These calculated values have been blurred a little, so none is exact.

This section concerns N replacing O in rhombohedral perovskite AlLaO3, whose metastable ε(+2/+1) − Ev in approximate HSE06 is about 0.92 eV.
As for B-doped Mo at 600 K, the Gibbs energy of GB segregation with approximate r²SCAN comes out at about -3.4 eV.
If approximate HSE06 is used for Cl migration by the interstitial mechanism in SnO (P4/nmm, tetragonal, charge +1), the resulting Em in the (0 0 1) plane is about 1.81 eV.
Density functional theory with approximate r²SCAN puts the energy of segregation from the germanium interior to the interface for interstitial F at the Ge/Si(110) interface (0.8×10¹⁴ per cm²) at 0.18 eV.
The short answer is that the approximate r²SCAN max. ETS over solute jumps for Si-vacancy-assisted migration of Si-site Ge in 4H-CSi (P63mc, -2 charge state, unpaired electrons: 2) is about 2.64 eV.
For reference, the approximate r²SCAN Em in the (1 0 0) plane for O-vacancy-assisted migration of O-site F in monoclinic HfO2 (P21/c, +1 charge state) is 2.7 eV.
As for Ge on La's site next to N on O's site in hexagonal La2O3 (P-3m1), the metastable ε(+4/+3) − Ev with approximate PBE0 comes out at 1.62 eV.
Method: approximate r2SCAN (Ansatz, on VASP's structure, k points: 4, spin orbit: False); property: E_seg (bulk → site); structure: As_Si at the a-Ti0.50(Si,Ge)0.50/Si0.5Ge0.5 contact (sample 12, plane 3, site 2, neighbours: 2 Ge, 2 Si); value: about -0.5 eV.
We report the approximate r²SCAN energy barrier for migration along [0 1 0] for Ge migration by the vacancy mechanism in Al2O3 (C2/m, θ-phase, on Al's site, paired with a vacancy of Al, charge -2) as about 2.92 eV.
Approximate HSE06 | the La-La pair (La_Hf–La_Hf) in monoclinic HfO2 (P21/c) (remark: the host may rearrange around La_Hf–La_Hf(0)) | E_bind (neutral pair from neutral constituents, positive if bound) | 0.17 eV
The predicted lowest energy found at a separation of 3.3 Å relative to the nearest-neighbor pair (charge state -2) for the B-C pair (B_Si–C_N) in beta-N4Si3 (P63/m), using approximate r²SCAN, is -0.07 eV.
Property: valence band step from Zn0.125Cd0.875S0.5625Se0.4375 to Zn0.1875Mg0.8125Se; system: the junction between Mg0.8125Zn0.1875Se and Zn0.125Cd0.875S0.5625Se0.4375 grown on InP(110); approximate HSE06 + spin-orbit coupling value: about -0.5 eV.
Entry for interstitial Ga (Ga_i) diffusion in rutile GeO2 (P42/mnm, +3 charge state): approximate r²SCAN energy barrier for migration along [0 0 1] = 0.48 eV.
In approximate r2SCAN (Ansatz, on VASP's structure), the n-SBH change associated with B for Si in plane 1 (site 3, with 4 Ti and 2 Si as neighbours) at a contact of amorphous Ti0.50Si0.50 on Si, sample 7 is 0.2 eV.
Our approximate r²SCAN estimate of the ε(-1/-2) − Ev for a molybdenum divacancy (V_Mo–V_Mo) in 2H-MoS2 (P63/mmc) (remark: v_Mo–v_Mo(-1) can rearrange into a lower defect; v_Mo–v_Mo can rearrange into a lower defect; the host may rearrange around v_Mo–v_Mo(-1)) is 0.0 eV.
Checked the approximate r2SCAN+rVV10 with HSE06 band edges conduction band step from La2O3 to KLaO2 for R-3m KLaO2(10-14) on P-3m1 La2O3(01-11) and got 0.2 eV.
Our approximate HSE06 estimate of the metastable Ec − ε(-1/-2) for the F-F pair (F_O–F_O) in alpha-quartz O2Si is 0.87 eV.
The approximate HSE06 data give the E_seg (relative to bulk In0.5Al0.5P) for an interfacial Sc impurity occupying the Al, Ga or In site in the In0.5Al0.5P-on-In0.5Ga0.5P(001) heterostructure (1.55×10¹⁴ per cm²) as 0.0 eV.
